Rough figures, taken from calculations and perturbed at random.

When migration of the Ta interstitial in HfZrO₄ (Pc, No. 7, ordered ferroelectric, 5+ charge state) (remark: The r2SCAN search in the smaller supercell gave a path whose top lies 0.3 eV above this path's highest saddle in that same cell; r2SCAN's barrier changed by -0.65 eV from the smaller supercell to the larger, so it may not be converged in the cell's size) is treated with approximate DFT (r2SCAN), the three-dimensional diffusion barrier (upper limit) is 3.0 eV.
For the migration energy in the (0 0 1) plane for diffusion of the Al(Si)-V(Si) complex in SiC (P6₃mc, No. 186, 4H, 2- charge state, unpaired electrons: 3) (remark: The lowest form has the vacancy as far from the guest as the definition allows, so they may repel, and be kept together only by the definition; If the spin changes on the way, to 1 unpaired electrons, the barrier in r2SCAN could be as low as 3.64 eV), the approximate DFT (r2SCAN) value is about 3.74 eV.
If approximate r2SCAN+rVV10 is used for CdF₂(111) (Fm3̄m) covered by Na₃P(101̄0) (P6₃/mmc), the resulting work of separation per unit area is about 0.5 J/m^2.
Approximate DFT (r2SCAN) predicts the interface segregation energy E_seg with respect to bulk Si for Ge on (110) Si with In substitution for either Ge or Si at the interface (sheet concentration of 0.8×10¹⁴ atoms/cm²) to be -0.31 eV.
The approximate hybrid DFT (HSE06) number for the binding energy (E_F = E_v + E_g/2, energy released on pairing) of a complex of Sc incorporated on the Hf sublattice and Sc incorporated on the Hf sublattice in polar orthorhombic HfO₂ (Pca2₁, No. 29) is -0.6 eV.
According to approximate hybrid DFT (HSE06), the binding energy (n-type limit, E_F = E_c, energy released on pairing) for a complex of La incorporated on the Zr sublattice and Y incorporated on the Hf sublattice in HfZrO₄ (Pc, No. 7, ordered alloy phase) equals -0.24 eV.
The approximate hybrid DFT (HSE06) number for the migration energy in the (0 0 1) plane of Ru migration by the interstitial mechanism in YOF (R-3m, rhombohedral, charge +1, unpaired electrons: 1) (remark: The lowest form's or the saddle's largest moves, in the smaller cell and then in HSE06, add up to over 0.8 Å, so HSE06's value is less sure) is about 3.4 eV.
Method: approximate DFT (r2SCAN); property: binding energy (Mg(Al)⁻¹ + N(O)⁺² ⇌ (Mg(Al)-N(O))⁺¹, energy released on pairing); structure: a complex of Mg incorporated on the Al sublattice and N incorporated on the O sublattice in theta-Al₂O₃; value: 1.64 eV.
Turning to H migration by the interstitial mechanism in BeO (P63mc, wurtzite, charge -1), the approximate DFT (r2SCAN) migration energy in the (0 0 1) plane amounts to about 0.89 eV.
For Sb_Ge at the a-Ti₀.₅₀(Si,Ge)0.50/Si₀.₅Ge₀.₅ contact (plane 4, site 6, 2 Ge + 2 Si neighbours, wide sample 6), the approximate r2SCAN (VASP, relaxed, k points: 3, spin orbit: False) ΔE_seg (bulk reference) is -0.7 eV.
For B on Si's site next to interstitial H in zinc-blende SiGe (F-43m, an ordered alloy) (remark: B_Si–H_i(0) can rearrange into a lower defect; B_Si(-1) can rearrange into a lower defect), the binding energy (neutral defects, energy released on pairing) expected from approximate hybrid DFT (HSE06) is about 1.2 eV.
Going by approximate DFT (r2SCAN), the substitutional impurity energy on the gallium site in the bulk region of GaN, referenced to the principal interface site for Zn substituting for Al or Ga at the Al₀.₂₅Ga₀.₇₅N/GaN(0001) interface (sheet concentration of 2.85×10¹⁴ atoms/cm²) should be 0.0 eV.
This section concerns sulfur replacing silicon at site 3 (surrounded by 6 Ti and 2 Si) in atomic plane 1 of sample 11 of an amorphous Ti₀.₅₀Si₀.₅₀ contact on silicon, whose ΔSBH for electrons in approximate HSE06+SOC is about 0.24 eV.
Modelling Mo0.75W0.25S2 on MoSe2 (remark: this method failed a lab check: barrier for holes) with approximate r2SCAN+rVV10 with HSE06 band edges, one finds that the valence band discontinuity ΔE_v (positive if higher in the bottom layer) is about 0.2 eV.
For the valence band discontinuity ΔE_v (positive if higher in the film) of Ag₂BaGeS₄(001) (I4̄2m) grown on RbCaF₃(100) (Pm3̄m), approximate r2SCAN+rVV10 with HSE06 band edges yields about 4.97 eV.
